# Predictions of a model fitted to DFT for materials that may not exist

non-crystalline Mg0.47Si0.43Al0.1O1.48 by ML-r2SCAN (remark: a learned potential made the glass) → formation energy -2.95 eV/atom
non-crystalline Ge36Sb8Se56 by ML-r2SCAN+D3 (remark: a learned potential made the glass) → formation energy -0.16 eV/atom
amorphous Si-Ta-Ti-O (cation ratio Si:Ta:Ti = 78:18:4) by ML-r2SCAN (remark: a learned potential made the glass) → formation energy -2.93 eV/atom
non-crystalline Si0.59Sc0.41O1.795 by ML-r2SCAN (remark: a learned potential made the glass) → formation energy -3.19 eV/atom